# Output of a DFT surrogate (not first-principles results)

With ML-r2SCAN+U, we obtain for the (20-1) surface of V2WO7 in Cm an E_vac − E_VBM of 6.39 eV.
Calculations on NiGaF6 in P-1 with ML-r2SCAN+U (remark: without LO-TO splitting) yield a highest Γ-point phonon frequency of 638 cm-1.